Rough figures, taken from calculations and perturbed at random.

We report the approximate DFT-HSE06 highest transition-state energy among solute hops for Si migration by the vacancy mechanism in BAs (F-43m, zinc-blende, on B's site, paired with a vacancy of B, charge -2) as 2.1 eV.
For the highest transition-state energy among solute hops for tellurium-vacancy-assisted migration of tellurium-site phosphorus in zinc-blende ZnTe (F-43m, 1+ charge state), the approximate DFT-r2SCAN value is about 2.3 eV.
If you need the highest transition-state energy among solute hops for oxygen-vacancy-assisted migration of oxygen-site nitrogen in anatase TiO2 (I41/amd, 1+ charge state) (remark: The lowest form's or the saddle's largest moves, in the smaller cell and then in HSE06, add up to over 0.8 Å, so HSE06's value is less sure), approximate DFT-HSE06 gives about 0.11 eV.
Note on titanium-vacancy-assisted migration of titanium-site tungsten in rutile TiO2 (P42/mnm, 2- charge state): highest transition-state energy among solute hops with approximate DFT-r2SCAN is 2.47 eV.
Entry for magnesium-vacancy-assisted migration of magnesium-site calcium in rock-salt MgO (Fm-3m, 2- charge state): approximate DFT-r2SCAN highest transition-state energy among solute hops = about 2.36 eV.
Entry for zinc-vacancy-assisted migration of zinc-site lithium in zinc-blende ZnSe (F-43m, 3- charge state) (remark: The guest and the vacancy have formal charges of one sign, so they may repel, and be kept together only by the definition): approximate DFT-r2SCAN highest transition-state energy among solute hops = 0.73 eV.
According to approximate DFT-HSE06, the highest transition-state energy among solute hops for indium-vacancy-assisted migration of indium-site iron in zinc-blende InP (F-43m, 3- charge state, unpaired electrons: 5) equals about 1.85 eV.
For nickel-vacancy-assisted migration of nickel-site copper in orthorhombic NiSi (Pnma), approximate DFT-r2SCAN gives the highest transition-state energy among solute hops as about 2.40 eV.
The approximate DFT-r2SCAN highest transition-state energy among solute hops for tantalum-vacancy-assisted migration of tantalum-site molybdenum in bcc Ta (Im-3m) is about 1.09 eV.
This section concerns magnesium-vacancy-assisted migration of magnesium-site titanium in rock-salt MgO (Fm-3m, neutral charge state), whose highest transition-state energy among solute hops in approximate DFT-r2SCAN is about 3.34 eV.
For Fe migration by the vacancy mechanism in InP (F-43m, zinc-blende, on In's site, paired with a vacancy of In, charge -3, unpaired electrons: 5), the approximate DFT-r2SCAN highest transition-state energy among solute hops is 1.56 eV.
For iridium-vacancy-assisted migration of iridium-site platinum in fcc Ir (Fm-3m), we find the approximate DFT-r2SCAN highest transition-state energy among solute hops to be 1.70 eV.
In approximate DFT-HSE06, the highest transition-state energy among solute hops associated with B migration by the vacancy mechanism in Y2O3 (Ia-3, bixbyite, on Y's site, paired with a vacancy of Y, charge -3) is 3.00 eV.
The approximate DFT-r2SCAN result for the highest transition-state energy among solute hops of silicon-vacancy-assisted migration of silicon-site tellurium in 3C-SiC (F-43m, neutral charge state) (remark: r2SCAN's barrier changed by +0.47 eV from the smaller supercell to the larger, so it may not be converged in the cell's size; The program warned of excitonic_instability at the lowest form or on the highest hop, so an electronic state may not be the lowest; At the highest saddle the closed shell isn't the lowest electronic state) is 4.0 eV.
